ML-r²SCAN gives BaIrGa3 (Cmcm) a resistivity times mean free path along best axis of 20.0 ×10⁻¹⁶ Ω m². ML-r²SCAN+U gives CaMgMnTcO6 (P1) a zero point energy of 65.6 meV/atom. ML-r²SCAN gives Ni2CuTeO6 (P1) a Debye temperature of 491 K. ML-r²SCAN+SOC gives C13H12Bi4O4 (P21) a r2SCAN gap with the coupling of 1.97 eV.